Machine-learning estimates, not calculations

Within ML-r2SCAN+rVV10, NbC (100) deposited on SiC2N4 (110) (remark: this method failed a lab check: work of separation) is found to have an interfacial work of separation of 0.64 J/m2.
Within ML-r2SCAN+rVV10, CuAlSe2 (110) deposited on Li2S (110) is found to have an interfacial work of separation of 1.17 J/m2.
Within ML-r2SCAN+rVV10, LiOH (001) deposited on Sb2S3 (101) is found to have an interfacial work of separation of 0.17 J/m2.
BaSe3 (100) deposited on Cs2O (0001) was studied in ML-r2SCAN+rVV10, where its interfacial work of separation equals 0.45 J/m2.